1. Tl2Al2TeSe3 [Imma]: ML-HSE06 linear birefringence 0.16